Estimated by a model fitted to DFT

surrogate HSE06 predicts that the Ge-on-Si substitution and one As atom in place of a host Si atom on neighbouring sites in diamond cubic Si in Fd-3m has a binding energy (positive if they attract) (between neutral defects) of -0.01 eV. ML-estimated HSE06 gives the nearest-neighbour pair of one Ga atom in place of a host C atom and P substituting for C in 4H-SiC (remark: shallow levels aren't counted) a ε(+1/0) above the valence band maximum of 0.94 eV. ML-estimated HSE06 predicts that a nearest-neighbor pair of Mg on the Hf site and substitutional In on the Hf sublattice in polar orthorhombic HfO2 has a neutral complex dissociation energy of 0.99 eV. estimated HSE06 gives In on Ga's site next to Lu on Ga's site in β-Ga2O3 an equilibrium binding energy at the host's own trapped hole's level of -0.02 eV. ML-predicted HSE06 gives the N interstitial as a nearest neighbour of the Fe_i defect in sapphire (Al2O3) a charge-conserving binding energy for Fe_i(+3) + N_i(+2) → Fe_i–N_i(+5) of -1.54 eV. surrogate r2SCAN gives Ni(i), q = +2 in ZrO2 (tetragonal) a migration enthalpy of 2.15 eV. estimated HSE06 predicts that Li on the Zn sublattice and As at a site normally held by Zn on neighbouring sites in wurtzite ZnO has a binding energy of the neutral pair of 3.03 eV. ML-estimated r2SCAN predicts that As on the Ti site paired with a Ti vacancy in charge state -3 in TiO2 in P42/mnm (rutile) has a diffusion barrier of 2.14 eV. surrogate HSE06 gives a Fe atom at an interstitial site beside a vacancy on the Ga site in zinc-blende GaP (remark: shallow levels aren't counted) a thermodynamic +1/0 level above the valence band of 0.08 eV. estimated HSE06 gives selenium in place of one arsenic atom paired with a missing gallium atom in zinc-blende GaAs a binding energy with the Fermi level at the conduction band's bottom of 1.41 eV. surrogate HSE06 gives W on the Zn site next to a missing Se atom in zinc-blende ZnSe a Fermi-level-dependent binding energy at the valence band's top of -1.5 eV. ML-predicted r2SCAN predicts that Hf_int with charge +2 in SnO2 (rutile) has an energy barrier for diffusion (excluding formation) of 1.79 eV. ML-predicted HSE06 predicts that C in place of one O atom next to a Si vacancy in α-quartz SiO2 (remark: shallow levels aren't counted) has a (0/-1) level measured from the valence band maximum of 4.58 eV. estimated HSE06 gives Ta on Hf's site next to Zn on Zr's site in HfZrO4 in Pc (an ordered alloy) an association energy for Ta_Hf(-1) + Zn_Zr(-2) → Ta_Hf–Zn_Zr(-3) of 0 eV. ML-predicted HSE06 gives a complex of a Mo atom occupying a B site and Ti on the B site in hexagonal BN a binding energy (positive if they attract) (Mo_B(+2) + Ti_B(+1) → Mo_B–Ti_B(+3)) of -1.03 eV. ML-HSE06 gives interstitially diffusing As with charge -1 in CaF2 (fluorite-type) a migration barrier of 0.71 eV.